Values estimated by a neural network for known or invented materials (not calculations):

ML-r2SCAN+rVV10 run on Ni6In2Sb2Se5 (R-3m) finished: predicted band-gap energy = 0.00 eV
ML-r²SCAN run on Ra3Co2O7 (P2/c, no. 13) finished: predicted band-gap energy = 0.40 eV